Estimates, from a fitted model

# ML-estimated elastic constant C44 [GPa]; ML-estimated highest optical phonon frequency [cm⁻¹]; ML-estimated bulk modulus [gigapascals]; ML-estimated atomic volume [Å³]
rubidium strontium fluoride (RbSrF3), 16.3 320 42.7 20.1
Cs0.75K0.25NiCl3, 6.2 330 21.4 26.0
CaZn(CO3)2, 38.7 1400 98 10.60
SrC3S7, 8.1 1300 15.5 23.2
Fe0.98Co0.02, 120 310 160 11.79
GeCo3Te5, 38.3 260 54 21.8
NbTaCl, 31.9 330 82 19.22
Mo3Sb5.5O1.5, 62 440 126 20.0